ML estimates for materials that may not exist:

We ran ML-r2SCAN+rVV10 with HSE06 band edges on R-3c Al2O3(0001) on P63/mmc BN(0001) and found that its hole barrier from Al$_2$O$_3$ into BN is -0.22 eV. When Cu$_2$ZnSiTe$_4$ (001) on top of cubic HfO$_2$ (111) is calculated with ML-r2SCAN+rVV10 with HSE06 band edges, the hole barrier from Cu$_2$ZnSiTe$_4$ into HfO$_2$ is 3.85 eV. When Mg$_3$P$_2$O$_8$ (011) on top of Te$_2$O$_5$ (001) is calculated with ML-r2SCAN+rVV10 with HSE06 band edges, the hole barrier from Mg$_3$P$_2$O$_8$ into Te$_2$O$_5$ is -0.13 eV. We ran ML-r2SCAN+rVV10 with HSE06 band edges on PbClF (001) on top of rhombohedral BaTiO$_3$ (11$\bar{2}$0) and found that its hole barrier from PbClF into BaTiO$_3$ is -0.21 eV. We ran ML-r2SCAN+rVV10 with HSE06 band edges on Fm-3m ThO2(110) on I-42d CdSnP2(110) and found that its hole barrier from ThO$_2$ into CdSnP$_2$ is -2.81 eV. We ran ML-r2SCAN+rVV10 with HSE06 band edges on TiO$_2$ (112) (I4$_1$/amd) on top of CrN (100) and found that its hole barrier from TiO$_2$ into CrN is -2.52 eV. When GaF$_3$ (01$\bar{1}$2) on top of tetragonal BaTiO$_3$ (210) is calculated with ML-r2SCAN+rVV10 with HSE06 band edges, the hole barrier from GaF$_3$ into BaTiO$_3$ is -4.25 eV. When Fm-3m Tl2PtCl6(110) on R-3m NaRhO2(10-14) is calculated with ML-r2SCAN+rVV10 with HSE06 band edges, the hole barrier from Tl$_2$PtCl$_6$ into NaRhO$_2$ is -1.08 eV. When hexagonal MoS$_2$ (0001) on top of GdScO$_3$ (100) is calculated with ML-r2SCAN+rVV10 with HSE06 band edges (remark: 4f levels left out), the hole barrier from MoS$_2$ into GdScO$_3$ is 1.27 eV. We ran ML-r2SCAN+rVV10 with HSE06 band edges on YI$_3$ (0001) on top of cubic C (110), fit 3 and found that its hole barrier from YI$_3$ into C is 0.02 eV. When P-3m1 BaMg2P2(10-11) on F-43m GaAs(100) is calculated with ML-r2SCAN+rVV10 with HSE06 band edges, the hole barrier from BaMg$_2$P$_2$ into GaAs is -0.76 eV. We ran ML-r2SCAN+rVV10 with HSE06 band edges on AlTaO$_4$ (010) on top of YScO$_3$ (100) and found that its hole barrier from AlTaO$_4$ into YScO$_3$ is -0.16 eV. When PrN (100) on top of Cu$_2$ZnSnS$_4$ (100) is calculated with ML-r2SCAN+rVV10 with HSE06 band edges (remark: 4f levels left out), the hole barrier from PrN into Cu$_2$ZnSnS$_4$ is 0.55 eV. When RbNdS$_2$ (10$\bar{1}$4) on top of Cu$_2$ZnSnS$_4$ (100), fit 2 is calculated with ML-r2SCAN+rVV10 with HSE06 band edges (remark: 4f levels left out), the hole barrier from RbNdS$_2$ into Cu$_2$ZnSnS$_4$ is 0.00 eV. We ran ML-r2SCAN+rVV10 with HSE06 band edges on OsP$_2$ (010) on top of CuAlSe$_2$ (103), fit 2 and found that its hole barrier from OsP$_2$ into CuAlSe$_2$ is -0.20 eV. We ran ML-r2SCAN+rVV10 with HSE06 band edges on P42/m PdS(110) on Cmcm Gd3NbO7(111) (remark: 4f levels left out) and found that its hole barrier from PdS into Gd$_3$NbO$_7$ is 1.32 eV. When KBiS$_2$ (10$\bar{1}$1) on top of RuSe$_2$ (100) is calculated with ML-r2SCAN+rVV10 with HSE06 band edges, the hole barrier from KBiS$_2$ into RuSe$_2$ is -0.26 eV. When ScPtSb (110) on top of KBrO$_3$ (11$\bar{2}$0) is calculated with ML-r2SCAN+rVV10 with HSE06 band edges, the hole barrier from ScPtSb into KBrO$_3$ is 3.65 eV. When ilmenite-type CaSnO$_3$ (0001) on top of ZnO (11$\bar{2}$0) is calculated with ML-r2SCAN+rVV10 with HSE06 band edges, the hole barrier from CaSnO$_3$ into ZnO is -1.06 eV. When CuInO$_2$ (01$\bar{1}$2) on top of MgAl$_2$C$_2$ (0001) is calculated with ML-r2SCAN+rVV10 with HSE06 band edges, the hole barrier from CuInO$_2$ into MgAl$_2$C$_2$ is -1.12 eV. When CoF$_2$ (100) on top of trigonal La$_2$O$_3$ (0001) is calculated with ML-r2SCAN+rVV10 with HSE06 band edges, the hole barrier from CoF$_2$ into La$_2$O$_3$ is -0.16 eV. When cubic ZnS (110) on top of ZnTe (110) is calculated with ML-r2SCAN+rVV10 with HSE06 band edges, the hole barrier from ZnS into ZnTe is -1.25 eV. When La$_2$SiO$_5$ (100) on top of MgAl$_2$C$_2$ (0001) is calculated with ML-r2SCAN+rVV10 with HSE06 band edges, the hole barrier from La$_2$SiO$_5$ into MgAl$_2$C$_2$ is -3.73 eV. We ran ML-r2SCAN+rVV10 with HSE06 band edges on Ba$_2$NF (10$\bar{1}$4) on top of Zn$_2$SnO$_4$ (010) [spinel (110)] and found that its hole barrier from Ba$_2$NF into Zn$_2$SnO$_4$ is 1.84 eV. When BaF$_2$ (111) on top of Sr$_4$As$_2$O (001) is calculated with ML-r2SCAN+rVV10 with HSE06 band edges, the hole barrier from BaF$_2$ into Sr$_4$As$_2$O is -5.96 eV. When Cs$_2$PtC$_2$ (10$\bar{1}$0) on top of RbHoSe$_2$ (0001), fit 2 is calculated with ML-r2SCAN+rVV10 with HSE06 band edges (remark: 4f levels left out), the hole barrier from Cs$_2$PtC$_2$ into RbHoSe$_2$ is 0.88 eV. We ran ML-r2SCAN+rVV10 with HSE06 band edges on CuCrO$_2$ (11$\bar{2}$0) on top of Ag$_2$SiS$_3$ (001) and found that its hole barrier from CuCrO$_2$ into Ag$_2$SiS$_3$ is 0.40 eV. When P212121 KAs(010) on F-43m GaAs(111)B, fit 3 is calculated with ML-r2SCAN+rVV10 with HSE06 band edges, the hole barrier from KAs into GaAs is 0.00 eV. We ran ML-r2SCAN+rVV10 with HSE06 band edges on P-4m2 HgCdTe2(001) [zincblende (100)] on Ia-3 Lu2O3(100) and found that its hole barrier from HgCdTe$_2$ into Lu$_2$O$_3$ is 2.44 eV. We ran ML-r2SCAN+rVV10 with HSE06 band edges on MgI$_2$ (0001) on top of Mg$_3$NF$_3$ (100) and found that its hole barrier from MgI$_2$ into Mg$_3$NF$_3$ is -0.84 eV. We ran ML-r2SCAN+rVV10 with HSE06 band edges on trigonal GeO$_2$ (10$\bar{1}$0) on top of TlF (100) and found that its hole barrier from GeO$_2$ into TlF is -2.65 eV. We ran ML-r2SCAN+rVV10 with HSE06 band edges on MgTe (11$\bar{2}$0) on top of SiGe (110), fit 2 and found that its hole barrier from MgTe into SiGe is -1.47 eV.